These notes report only estimates from a machine-learned model of what the named methods would give, not calculations or measurements. Some random noise has been added.

The ML-DFT (r2SCAN) data give the relaxed adhesion energy (work per area to split the interface, minimized over which surface keeps the impurity) for NiAl(110) on rock salt-structured ZrC(001) with Cl at an areal density of 4.5 nm^-2 trapped beneath the film (remark: not checked against measurements) as 0.4 J/m^2.
For Ru(0001) on spinel-structured MgGa2O4(001) with 9.4 atoms/nm² of Cr between them (remark: not checked against measurements), the ML-DFT (r2SCAN) relaxed work of separation (cost per unit area of detaching the film, with the impurity on the more favourable face) is 1.8 J/m^2.
[ML-DFT (r2SCAN)] The relaxed interfacial work of separation for a film of Au(111) on α-MoB-structured WB(112) with S at 1/4 monolayer coverage at the interface (remark: not checked against measurements) is 0.54 J/m^2.
Method: ML-DFT (r2SCAN); property: interfacial work of separation (both surfaces relaxed, impurity retained by the one that binds it more strongly); structure: Ti-terminated aluminium diboride-structured TiB2(0001) coated with Al3Sc(111), with B at a coverage of 3/4 ML at the boundary (remark: not checked against measurements); value: 3.15 J/m^2.
This section concerns β-YF3-structured YF3(111) coated with Ni(001), with Mg at a coverage of 0.56 ML at the boundary (remark: this method failed a lab check: a work of adhesion's change between two substrates), whose work of separation after relaxation in ML-r2SCAN+rVV10 is about 1.01 J/m^2.
